# Output of a DFT surrogate for real and hypothetical materials (not first-principles results)

Formula; Functional; Remark; Work of interfacial separation per unit area [J/m²]
scandium trialuminide (111) on top of hafnium nitride (110); ML-r²SCAN+rVV10; this method failed a lab check; 2.96
antimony(0001) on top of yttrium hexaboride (111); ML-r²SCAN+rVV10; this method failed a lab check; 0.52